Surrogate-model predictions for known or invented materials (not simulated directly)

Task: estimate the ML-r²SCAN+rVV10 with HSE06 band edges result for a Bi<sub>2</sub>GeO<sub>5</sub>(110) [Cmc2<sub>1</sub>]/zirconia(110) [Fm-3m] heterostructure, fit 2.
Answer: valence offset (film less substrate) 0.15 eV

Q: What does ML-r²SCAN+rVV10 with HSE06 band edges give for Fm-3m KCl(110) on P63/mmc InSe(0001), fit 2?
A: The valence offset (film less substrate) is -1.66 eV.

Q: What does ML-r²SCAN+rVV10 with HSE06 band edges give for a lithium fluoride (100) [Fm-3m]/strontium metaantimonate (10-12) [P-31m] heterostructure?
A: The valence offset (film less substrate) is -1.73 eV.

Task: estimate the ML-r²SCAN+rVV10 with HSE06 band edges result for a magnesium oxide (100) [Fm-3m]/beryllium selenide (100) [F-43m] heterostructure.
Answer: valence offset (film less substrate) -2.84 eV

Q: What does ML-r²SCAN+rVV10 with HSE06 band edges give for a calcium fluoride (111) [Fm-3m]/barium peroxide (110) [I4/mmm] heterostructure?
A: The valence offset (film less substrate) is -4.41 eV.

Task: estimate the ML-r²SCAN+rVV10 with HSE06 band edges result for Fm-3m NaBr(100) on I-4 BPO4(100).
Answer: valence offset (film less substrate) 5.25 eV

Q: What does ML-r²SCAN+rVV10 with HSE06 band edges give for a BaMg<sub>2</sub>Bi<sub>2</sub>(0001) [P-3m1]/tin disulfide (0001) [P-3m1] heterostructure?
A: The valence offset (film less substrate) is 2.42 eV.

Task: estimate the ML-r²SCAN+rVV10 with HSE06 band edges result for an indium phosphate (010) [Cmcm]/Cs<sub>2</sub>HgO<sub>2</sub>(101) [I4/mmm] heterostructure.
Answer: valence offset (film less substrate) -3.49 eV